# Machine-learning estimates for possibly hypothetical materials

When Sc₂N (R3̄m, No. 166) is calculated with ML-r2SCAN+rVV10, the absorptive part of the interband relative permittivity at 1.5 eV is 14.
We ran ML-r2SCAN+U on ZnMoF₅ (C2/c, No. 15) and found that its Curie–Weiss θ is -11 K.